* CoNa₄O₃ (Cc): ML-HSE06, on the structure from r2SCAN+U electronic permittivity 2.89
* InYBa₂O₅ (Cmc2₁): ML-r²SCAN electronic permittivity 4.01
* RbAsO₂ (C2/c): ML-r²SCAN electronic permittivity 2.86
* La2HfSe5 (Pnma): ML-HSE06 electronic permittivity 8.8
* Mo₂CrSrO₈ (Pnma): ML-r2SCAN+U and HSE06 electronic permittivity 3.72
* Ta₂Mg₃O₈ (C2/m): ML-HSE06 electronic permittivity 3.22
* HgBa2Se3 (Cc): ML-HSE06 electronic permittivity 5.98
* SnGe3Te4 (Pm): ML-r2SCAN and r2SCAN+rVV10 electronic permittivity 24.0
* AlMgCaPN₄ (I-4): ML-r²SCAN electronic permittivity by r2SCAN 4.44
* IrAs₃O₉ (C2/c): ML-r²SCAN electronic permittivity 3.77
* GaCoO3 (I41cd): ML-r²SCAN electronic permittivity by r2SCAN 5.99
* RaBiSbS2O2 (C2/m): ML-r2SCAN and r2SCAN+rVV10 electronic permittivity 6.28
* CrCa₂O₄ (P2₁/c): ML-r2SCAN+U and HSE06 electronic permittivity 3.64
* Ba2Na2HfS5 (C2/m): ML-r²SCAN electronic permittivity by r2SCAN 5.07
* Na2Zr7N10 (C2/m): ML-r²SCAN electronic permittivity 7.69
* Al₁₂Pr₃LaN₁₆ (P1): ML-r²SCAN electronic permittivity 5.40
* Al₂KCs₃S₅ (P-1): ML-r2SCAN and r2SCAN+rVV10 electronic permittivity 3.39
* NiNa₂SeS (Cmc2₁): ML-r²SCAN electronic permittivity by r2SCAN 6.12
* Ca2NBr (R-3m): ML-HSE06 electronic permittivity 4.40
* Ca9Zr6SiGe2N18 (C2/m): ML-r²SCAN electronic permittivity 7.22
* Bi2(SeS3)3 (P21/c): ML-r²SCAN electronic permittivity by r2SCAN 7.71
* ZrAgTeMo₂O₁₀ (P1): ML-r²SCAN electronic permittivity by r2SCAN 5.30
* MgAlPSe (R3m): ML-r²SCAN electronic permittivity by r2SCAN 5.66
* RbSmGeS4 (P212121): ML-HSE06 electronic permittivity 4.37
* ZnHgS₂ (Pmn2₁): ML-HSE06 electronic permittivity 6.34
* Mg₃BaO₄ (P-62c): ML-HSE06 electronic permittivity 3.21
* Al₈In₂₃TiP₃₂ (P-42m): ML-r²SCAN electronic permittivity 9.0
* OsRu₃Si₄ (R3): ML-r²SCAN electronic permittivity 23.7
* Ag₃Ga₂Sc₄Na₃Xe₃O₁₅ (P4/nmm): ML-HSE06 electronic permittivity 4.16
* AgCrS₂O₈ (C2/m): ML-HSE06 electronic permittivity 2.93
* ScCs₂SbSe₄ (R-3m): ML-r²SCAN electronic permittivity by r2SCAN 7.80
* Pb₃Sn₂Ba₅Se₁₀ (Pmm2): ML-r2SCAN and r2SCAN+rVV10 electronic permittivity 9.6